Estimates for ideal, clean interfaces

compound & method & work of separation W$_{sep}$ [J m-2] \\
\hline
Fm-3m Co(111) on P63/mmc Ti2GaN(0001) & ML-predicted r2SCAN+rVV10 & 5.28 \\
tetragonal GeO$_{2}$(100)/tetragonal ZrO$_{2}$(001) stack & ML-predicted r2SCAN+rVV10 & 0.61 \\
cubic BaMoO$_{3}$(110)/hexagonal VB$_{2}$(10$\bar{1}$1) stack & ML-predicted r2SCAN+rVV10 & 1.63 \\
rhombohedral BaGeF$_{6}$(01$\bar{1}$2)/orthorhombic Si$_{2}$CN$_{4}$(100) stack & ML-predicted r2SCAN+rVV10 & 0.68 \\